Estimates, from a fitted model

# ML-estimated ion-clamped dielectric constant; ML-estimated formation energy [eV/atom]
Rb3Tb3In2HgS10 is 4.97, -1.58
Y2NiO4 is 4.30, -3.10
CuI2 is 6.9, -0.23
FeZrF6 is 2.06, -3.39
GaCoBi2O6 is 5.4, -1.48
MnBi0.2Sb1.8Te4 is 30.0, -0.25
Ba2Mg2Sc12O22 is 3.99, -3.75
EuLuS3 (space group Pnma) is 7.2, -2.26
Al0.64Sc0.0078La0.1222Ga0.23N is 4.83, -1.41
MoF4 is 2.72, -2.50
FeAs1.63Se0.37 (space group Pnnm) is 20.5, -0.30
TlBr3 is 4.88, -0.58
MnBi0.25Sb1.75Te4 is 30.0, -0.25
LuScO3 (space group Pnma) is 4.20, -3.90
Ni0.9Fe0.1O is 5.2, -1.30
MnEu0.18Sb1.82Te4 (space group R-3m) is 28.9, -0.32
ZnBi2RuS6 is 12.8, -0.49
Bi(CoO2)3 is 7.2, -1.28
KGa(MoO4)2 is 3.25, -2.10
Zn5SiS7 is 5.4, -1.00
Zr0.1Ti0.9PbO3 is 5.8, -2.54
Cs0.04Na1.96O is 2.68, -1.43
ErMgO3 is 3.60, -3.38
RbTlO2 is 4.49, -1.17